Estimated by a model fitted to DFT

[estimated HSE06] monoclinic ZrO2 (space group P21/c), Hf on Zr's site next to In on Zr's site: binding energy of the complex (Hf_Zr^{0} + In_Zr^{0} → (Hf_Zr–In_Zr)^{0}, > 0 is attractive) = -0.02 eV
[ML-predicted HSE06] zinc-blende gallium arsenide, Al_Ga-Ga_As associate: binding energy of the complex (Al_Ga^{0} + Ga_As^{-} → (Al_Ga–Ga_As)^{-}, > 0 is attractive) = 0.1 eV
[estimated HSE06] alpha-alumina, Co_i-H_i associate: binding energy of the complex (Co_i^{3+} + H_i^{+} → (Co_i–H_i)^{4+}, > 0 is attractive) = -0.89 eV
[estimated HSE06] beta-Ga2O3 (space group C2/m), C on Ga's site next to Ge on Ga's site: binding energy of the complex (Fermi level at the host's own trapped hole's level, > 0 is attractive) = -0.23 eV
[surrogate HSE06] cubic scandium oxide, Cr_i-H_i associate: binding energy of the complex (Cr_i^{0} + H_i^{-} → (Cr_i–H_i)^{-}, > 0 is attractive) = 0.45 eV
[surrogate HSE06] monoclinic HfO2 (space group P21/c), Nb on Hf's site next to interstitial F: binding energy of the complex (neutral defects, > 0 is attractive) = 2.83 eV
[ML-predicted HSE06] HZO (HfZrO4) (space group Pc), Be_Zr-Sc_Hf associate, ordered alloy structure: binding energy of the complex (neutral defects, > 0 is attractive) = 1.13 eV
[surrogate HSE06] c-indium oxide, F_O-Te_O associate: binding energy of the complex (neutral defects, > 0 is attractive) = 0.31 eV
[ML-HSE06] 2H-tungsten diselenide, Ga_Se-Cu_i associate: binding energy of the complex (neutral defects, > 0 is attractive) = 1.53 eV
[ML-predicted HSE06] Si2N2O (space group Cmc21), Be on Si's site next to F on O's site: binding energy of the complex (Fermi level at the valence band maximum, > 0 is attractive) = 1.26 eV
[estimated HSE06] IGZO (InGaZnO4) (space group P2/m), O_Ga-Ta_In associate, ordered alloy structure: binding energy of the complex (Fermi level in the middle of the gap, > 0 is attractive) = -0.2 eV
[ML-HSE06] silicon-I, Pt_Si-Si_i associate: binding energy of the complex (Pt_Si^{0} + Si_i^{0} → (Pt_Si–Si_i)^{0}, > 0 is attractive) = 2.51 eV
[ML-predicted HSE06] 2H-aluminum nitride, K_Al-Li_Al associate: binding energy of the complex (Fermi level at the conduction band minimum, > 0 is attractive) = -1.53 eV
[ML-predicted HSE06] rutile germanium dioxide (space group P4_2/mnm), Va_O-Ni_i associate: binding energy of the complex (Fermi level in the middle of the gap, > 0 is attractive) = 0.01 eV
[ML-predicted HSE06] low quartz (silica), Zn_Si-N_i associate: binding energy of the complex (Zn_Si^{0} + N_i^{2+} → (Zn_Si–N_i)^{2+}, > 0 is attractive) = 2.97 eV
[ML-HSE06] zinc-blende cadmium telluride (space group F-43m), Br_Te-F_i associate: binding energy of the complex (Br_Te^{+} + F_i^{-} → (Br_Te–F_i)^{0}, > 0 is attractive) = 0.59 eV